| formula | method | remark | Schottky barrier height for holes [eV] |
|---|---|---|---|
| P-3m1 PdTe2(0001) on R-3m KDyS2(10-14) | ML-r2SCAN+rVV10 with HSE06 band edges | this method failed a lab check; 4f levels left out | 1.13 |
| Pm-3m NbRh3(100) on P63mc CdSe(11-20) | ML-r2SCAN+rVV10 with HSE06 band edges | this method failed a lab check | 1.58 |
| cubic Co2FeAl (100)/tetragonal Ga2Te5 (101) | ML-r2SCAN+rVV10 with HSE06 band edges | this method failed a lab check | 0.70 |
| hexagonal TaS2 (0001)/tetragonal Sr2TiO4 (001), lattice match 2 | ML-r2SCAN+rVV10 with HSE06 band edges | this method failed a lab check | 0.58 |